These calculated values have been blurred a little, so none is exact

Calculations on Cl atom at an interstitial site, q = +1 in germanium with approximate r2SCAN yield a rate-limiting migration barrier (in all three dimensions) of 1.48 eV.
Calculations on a magnesium atom occupying a titanium site paired with a missing oxygen atom in anatase TiO2 with approximate HSE06 yield a binding energy, neutral complex from neutral partners of 5.18 eV.
With approximate HSE06, we obtain for the 0 state of diffusing S interstitials in SnO [P4/nmm] (tetragonal) a migration enthalpy (within the (0 0 1) plane) of 0.73 eV.
Calculations on substitutional C on the Al sublattice paired with Ti replacing an Al atom in α-Al2O3 with approximate HSE06 (remark: C_Al–Ti_Al(-3) has rearranged away from the named sites; C_Al–Ti_Al(-4) has rearranged away from the named sites; the host may rearrange around C_Al–Ti_Al(-4)) yield a transition level for -3/-4 relative to the VBM of 5.98 eV.
Calculations on a single H interstitial and the Ga_Mg substitutional defect side by side in rock-salt MgO with approximate HSE06 yield a binding energy (positive if they attract) (Ga_Mg(+1) + H_i(+1) → Ga_Mg–H_i(+2)) of -0.1 eV.
With approximate HSE06, we obtain for a vacancy of Te next to a vacancy of Te in sphalerite ZnTe (remark: v_Te–v_Te can rearrange into a lower defect; v_Te can rearrange into a lower defect) a binding energy (Fermi level at mid-gap) of 0.6 eV.
With approximate HSE06, we obtain for P on S's site next to Ti on Mo's site in 2H-MoS2 (remark: at or just beyond a band edge in HSE06) a E(0/-1) − E_VBM of 0.14 eV.
With approximate r2SCAN, we obtain for interstitial Cl atoms, q = +1 in BAs (zinc-blende) a rate-limiting migration barrier (in all three dimensions) of 1.97 eV.
Calculations on P on Si's site next to a vacancy of Si in quartz (SiO2) [P3221] with approximate HSE06 (remark: P_Si–v_Si(-1) has rearranged away from the named sites; the host may rearrange around P_Si–v_Si(-1); the host may rearrange around v_Si(-2)) yield a fixed-charge binding energy (q = -1) of 3.94 eV.
With approximate HSE06, we obtain for the hafnium vacancy beside fluorine on the oxygen site in monoclinic HfO2 [P21/c] (remark: v_Hf(-4) may not be converged) a binding energy with the Fermi level at the conduction band's bottom of 1.8 eV.
Calculations on a N_O substitution next to Sr substituting for Hf in Hf0.5Zr0.5O2 in hafnia's polar orthorhombic form, with Hf and Zr in alternate (001) planes with approximate HSE06 (remark: the host may rearrange around N_O–Sr_Hf(+3)) yield a binding energy of the complex formed via N_O(+3) + Sr_Hf(0) → N_O–Sr_Hf(+3) of 1.72 eV.
Calculations on a scandium atom occupying a silicon site beside substitutional carbon on the silicon sublattice in 4H-SiC with approximate HSE06 yield a binding energy (positive if they attract) (Fermi level at mid-gap) of -0.17 eV.
With approximate HSE06, we obtain for a nearest-neighbor pair of Si in place of one Ga atom and substitutional Ge on the Ga sublattice in wurtzite GaN [P63mc] a binding energy (positive if they attract) (Ge_Ga(+1) + Si_Ga(+1) → Ge_Ga–Si_Ga(+2)) of -0.81 eV.
Calculations on a complex of N at a site normally held by O and the Mg-on-Zn substitution at nearest-neighbour separation in wurtzite ZnO with approximate HSE06 (remark: the host may rearrange around Mg_Zn–N_O(+3); the host may rearrange around N_O(+3)) yield a complex binding energy with E_F at the valence band's top of -0.02 eV.
Calculations on P on interstitial sites with charge +1 in WSe2 [P63/mmc] (bulk 2H) with approximate r2SCAN (remark: r2SCAN's barrier changed by +0.12 eV from the smaller supercell to the larger, so it may not be converged in the cell's size; At the lowest form or the saddle a carrier is only weakly bound, and spreads over much of the supercell) yield an energy barrier for diffusion (excluding formation) (within the (0 0 1) plane) of 1.7 eV.
Calculations on the Hf_Ge-N_O pair in quartz-type GeO2 with approximate HSE06 yield a thermodynamic charge transition level (+1/0) from the valence band of 2.23 eV.
With approximate HSE06, we obtain for an extra H atom between lattice sites adjacent to Si substituting for Ga in zinc-blende GaAs a +2/0 ionization level above the VBM of 0.15 eV.
With approximate r2SCAN, we obtain for carbon hopping via vacancies in Sc2O3 [Ia-3] (bixbyite, on O's site, paired with a vacancy of O, charge 0) a long-range migration barrier (in all three dimensions) of 2.93 eV.
Calculations on F on O's site next to P on Si's site in orthorhombic Si2N2O with approximate HSE06 yield a +1/0 ionization level above the VBM of 2.15 eV.
Calculations on one Al atom in place of a host Si atom and a single Ti atom replacing Hf on neighbouring sites in HfSiO4 [I41/amd] with approximate HSE06 yield a binding energy (attraction positive) for Al_Si(+1) + Ti_Hf(0) → Al_Si–Ti_Hf(+1) of 0.59 eV.
Calculations on the Re_W-H_i pair in bulk 2H-WS2 with approximate HSE06 (remark: the donor level of Re_W is probably too deep) yield a reaction energy gain for Re_W(+1) + H_i(+1) → Re_W–H_i(+2) of -0.17 eV.
Calculations on a nearest-neighbor pair of a vacancy on the F site and a vacancy on the Ca site in cubic CaF2 with approximate HSE06 yield a E(-1/-2) − E_VBM of 8.77 eV.
Calculations on one Ge atom in place of a host Si atom and the Pt_Si substitutional defect side by side in diamond cubic Si with approximate HSE06 yield a +2/+1 level, VBM-referenced of 0.13 eV.
Calculations on the Ca-on-Ga substitution in the first coordination shell of Be substituting for Ga in monoclinic Ga2O3 with approximate HSE06 (remark: the host may rearrange around Be_Ga–Ca_Ga(+1)) yield a transition level for +1/0 relative to the VBM of 0.42 eV.